{"formula": "Cs7KPr8Se16", "sg": "Pm, No. 6", "xc": "ML-r2SCAN+rVV10", "hole mass [m_e]": 1.04}
{"formula": "Rb3Sr2EuBiSb2", "sg": "Amm2, No. 38", "xc": "ML-r2SCAN+rVV10", "hole mass [m_e]": 25.9}
{"formula": "gamma-anhydrous calcium sulfate", "sg": "P6_422, No. 181", "xc": "ML-r2SCAN meta-GGA", "hole mass [m_e]": 4.7}
{"formula": "AuAlF8", "sg": "Pccn, No. 56", "xc": "ML-r2SCAN+rVV10", "hole mass [m_e]": 7.9}
{"formula": "LiBiS2O8", "sg": "I-4, No. 82", "xc": "ML-r2SCAN meta-GGA", "hole mass [m_e]": 2.50}
{"formula": "Ba2TaSbO6", "sg": "R3, No. 146", "xc": "ML-r2SCAN meta-GGA", "hole mass [m_e]": 0.75}
{"formula": "C11H15PS2", "sg": "P2_1, No. 4", "xc": "ML-r2SCAN+rVV10", "hole mass [m_e]": 8.2}
{"formula": "MgZnAl2GeO3", "sg": "Pmc2_1, No. 26", "xc": "ML-HSE06 with spin-orbit coupling where it matters, averaged at 300 K, over all directions", "mean hole mass in HSE06 [mₑ]": 0.44}
{"formula": "K2Se2O7", "sg": "P-1", "xc": "ML-r2SCAN meta-GGA", "hole mass [m_e]": 19.4}
{"formula": "Na3La2AcS6", "sg": "C2/m, No. 12", "xc": "ML-r2SCAN+rVV10", "hole mass [m_e]": 2.00}
{"formula": "Ga4Sb3AsSe16", "sg": "I4cm, No. 108", "xc": "ML-r2SCAN+rVV10", "hole mass [m_e]": 1.78}
{"formula": "MgAu2F8", "sg": "I-4, No. 82", "xc": "ML-r2SCAN meta-GGA", "hole mass [m_e]": 9.5}